Estimates for ideal, clean interfaces

Calculations on NbGe2(0001) (P6_222) on a Fe(110) (Im-3m) substrate with surrogate r²SCAN+rVV10 yield a work of separation W_sep of 3.99 J m⁻². Calculations on Fd-3m LaRh2(110) on I4/mmm TiH2(101) with surrogate r²SCAN+rVV10 yield a work of separation W_sep of 2.79 J m⁻². Calculations on BiO2(100) (C2/c) on a Ba3As2O8(0001) (R-3m) substrate with surrogate r²SCAN+rVV10 yield a work of separation W_sep of 0.75 J m⁻². Calculations on RuB2(100) (Pmmn) on a CdTe(111)A (F-43m) substrate with surrogate r²SCAN+rVV10 (remark: this method failed a lab check: work of separation) yield a work of separation W_sep of 1.18 J m⁻². With surrogate r²SCAN+rVV10, we obtain for TaN(10-10) (P-6m2) on a PtS(110) (P4_2/mmc) substrate (remark: this method failed a lab check: work of separation) a work of separation W_sep of 1.25 J m⁻². With surrogate r²SCAN+rVV10, we obtain for NbGe2(10-11) (P6_222) on a Sb2Te(0001) (P-3m1) substrate a work of separation W_sep of 1.13 J m⁻². Calculations on Ba2SnO4(001) (I4/mmm) on a Ba2BiSbO6(01-12) (R-3) substrate with surrogate r²SCAN+rVV10 yield a work of separation W_sep of 0.84 J m⁻². With surrogate r²SCAN+rVV10, we obtain for the zabuyelite-type Li2CO3(001)–In(101) interface (remark: this method failed a lab check: a work of adhesion's change between two substrates) a work of separation W_sep of 0.35 J m⁻². With surrogate r²SCAN+rVV10, we obtain for Pd13Te3(100) (Fd-3m) on a CaS(100) (Fm-3m) substrate (remark: this method failed a lab check: work of separation) a work of separation W_sep of 1.26 J m⁻². With surrogate r²SCAN+rVV10, we obtain for Pd(001) on MgO(001) (rock salt structure) (remark: this method failed a lab check: a work of adhesion's change between two substrates) a work of separation W_sep of 1.04 J m⁻². With surrogate r²SCAN+rVV10, we obtain for In(001) (I4/mmm) on a Ni5Ge3(100) (C2) substrate a work of separation W_sep of 2.4 J m⁻². With surrogate r²SCAN+rVV10, we obtain for HfIr3(111) (Pm-3m) on a RuB2(100) (Pmmn) substrate a work of separation W_sep of 4.75 J m⁻².